# Learned estimates of DFT results for real and hypothetical materials (not calculations)

Cu3Al2CrO6 in C2/m by ML-HSE → predicted energy gap 3.39 eV
V-Tc-Al compound VTcAl4 in P21/m, No. 11 by ML-r²SCAN → bulk modulus K 141 GPa
orthorhombic YSi(001)/orthorhombic perovskite BaTiO3(100) by ML-r2SCAN+rVV10 with HSE06 band edges (remark: this method failed a lab check) → barrier height ΦBn 0.19 eV
hcp molybdenum, single hafnium impurity atom by ML-r²SCAN → solution energy relative to the elemental solute -0.17 eV
Nb9SnTe9P4 in P63/m, No. 176 by ML-PBEsol + spin-orbit coupling → bulk resistivity at room temperature 156 μΩ cm
ordered Ta0.5Nb2.5Si in P6222, No. 180 by ML-r²SCAN → unscreened plasma frequency 2.73 eV
In15Ga7Ge8N2O46 in P-1, (011) surface by ML-r²SCAN → surface energy σ 1.08 J/m^2
K2MnGe2O7 in P3, (0001) surface by an ML model of the study of adsorption in HSE06+D4 (starting from r2SCAN's structures) → energy of adsorption of CO from the D4-corrected HSE06 hybrid functional -0.41 eV